crystal  space group  system  functional  IP [eV]
CaNa₂GeSe₄  I222  (0 0 1) surface plane  ML-r2SCAN+rVV10  5.10